# Neural-network predictions for materials that may not exist (not simulated directly)

SrCeCuSe$_3$ [Pnma] by ML-DFT-HSE06 -> predicted band gap 2.08 eV
C$_8$H$_{12}$N$_2$S$_4$ [P2$_1$/c] by ML-DFT-HSE06 -> predicted band gap 4.05 eV
HfMo$_2$Pb$_6$O$_{17}$ [C2/c] by ML-G0W0 with spin-orbit coupling -> predicted band gap 1.83 eV
NaAsS2 [R-3] by ML-GW (G0W0 from r²SCAN) -> predicted band gap 3.38 eV
Ca2MgO3 [Pmn21] by ML-DFT-HSE06 -> predicted band gap 5.05 eV
Zn$_8$FeGa$_8$Al$_7$O$_{32}$ [C2] by ML-DFT-HSE06 -> predicted band gap 4.00 eV
InGa$_3$Te$_4$ [P$\bar{1}$] by ML-HSEsol -> predicted band gap 1.38 eV
Ag$_3$SbTe$_4$ [I$\bar{4}$2m] by ML-DFT-HSE06 -> predicted band gap 0.06 eV
Ba$_4$RhPt [P2$_1$/c] by ML-DFT-HSE06 -> predicted band gap 0.00 eV
MgCaPbO$_4$ [P4$_1$22] by ML-DFT-HSE06 -> predicted band gap 3.04 eV
Cu2MnSb2S6 [C2/m] by ML-DFT-HSE06 -> predicted band gap 0.04 eV
ScAsS [P4/nmm] by ML-DFT-HSE06 -> predicted band gap 0.00 eV
Mg$_{15}$ZnO$_{16}$ [Im$\bar{3}$m] by ML-DFT-HSE06 -> predicted band gap 6.15 eV
Zr4SiC3 [P63/mmc] by ML-DFT-HSE06 -> predicted band gap 0.00 eV
Hg$_2$BeZnSe$_4$ [P$\bar{4}$2m] by ML-DFT-HSE06 -> predicted band gap 1.28 eV
ZnTe$_2$O$_7$ [P$\bar{1}$] by ML-DFT-HSE06 -> predicted band gap 2.75 eV